Machine-learning estimates, not calculations

Q: What does ML-estimated r2SCAN+rVV10 give for KErS₂(10-14) with a ScS(100) overlayer (remark: this method failed a lab check: work of separation)?
A: The W_sep is 0.65 J m-2.

Task: estimate the ML-estimated r2SCAN+rVV10 result for P63/mmc Ta4AlC3(0001) on P4/nmm WO3(001) (remark: this method failed a lab check: work of separation).
Answer: W_sep 2.32 J m-2

Task: estimate the ML-estimated r2SCAN+rVV10 result for La₄O₄Se₃(100) with an OsAl₂(110) overlayer.
Answer: W_sep 1 J m-2

Task: estimate the ML-estimated r2SCAN+rVV10 result for the B-terminated aluminium diboride-structured ScB₂(0001)/Co(0001) interface (remark: this method has passed no lab check, and failed one on pairs that react).
Answer: W_sep 5.38 J m-2

Q: What does ML-estimated r2SCAN+rVV10 give for P-3m1 HfTe2(0001) on Pm-3m LuMg(111)?
A: The W_sep is 1.4 J m-2.

Task: estimate the ML-estimated r2SCAN+rVV10 result for ilmenite-type CaSnO₃(10-14) with an Ag₂SO₄(011) overlayer.
Answer: W_sep 1.22 J m-2

Task: estimate the ML-estimated r2SCAN+rVV10 result for InAs(110) with a TaNi₂(001) overlayer (remark: this method failed a lab check: work of separation).
Answer: W_sep 2.58 J m-2

Task: estimate the ML-estimated r2SCAN+rVV10 result for Co₂Si(100) with a HgIn(01-12) overlayer.
Answer: W_sep 2.54 J m-2